Surrogate-model predictions for possibly hypothetical materials

Task: estimate the ML-HSE06 hybrid DFT result for the (30-1) face of ZnInGaTe2S2 (C2) (from the bulk band edges).
Answer: ionization energy 6.19 eV

Task: estimate the ML-r2SCAN with HSE06 band edges result for the V3Pt/Si(111) interface, with interfacial Te (remark: this method failed a lab check).
Answer: electron barrier 0.35 eV

Q: What does ML-r2SCAN+rVV10 give for amorphous Zn0.59Sn0.35Ge0.06O1.41 (remark: a learned potential made the glass)?
A: The Young's modulus is 108 GPa.

Task: estimate the ML-r2SCAN+U+rVV10 result for Li5CrBr8 (Cmmm).
Answer: electron effective mass 6.0 electron masses